# Properties predicted by machine learning for known or invented materials

## rhombohedral Al₂O₃(0001) covered by SnTe(100)
ML-r2SCAN+rVV10 with HSE06 band edges results
valence offset (film less substrate): 3.70 eV

## Pn-3m SiC2N4(100) on P63/mmc WSe2(0001)
ML-r2SCAN+rVV10 with HSE06 band edges results
valence offset (film less substrate): -2.31 eV

## Ca₂Ta₂O₇(110) covered by PtS(101)
ML-r2SCAN+rVV10 with HSE06 band edges results
valence offset (film less substrate): 1.03 eV

## Ge₃N₄(101̄0) covered by Ba₂ZnBi₂(010)
ML-r2SCAN+rVV10 with HSE06 band edges results
valence offset (film less substrate): 2.21 eV

## monoclinic Ga₂O₃(100) covered by Ag₃PO₄(110)
ML-r2SCAN+rVV10 with HSE06 band edges results
valence offset (film less substrate): 1.58 eV

## Fm-3m BaO(100) on R-3c Al2O3(01-12), fit 2
ML-r2SCAN+rVV10 with HSE06 band edges results
valence offset (film less substrate): 1.08 eV

## CaSO₄(010) covered by La₂Si₂O₇(011)
ML-r2SCAN+rVV10 with HSE06 band edges results
valence offset (film less substrate): 1.41 eV

## R-3m TlSbTe2(0001) on P-3m1 HfS2(0001)
ML-r2SCAN+rVV10 with HSE06 band edges results
valence offset (film less substrate): 1.70 eV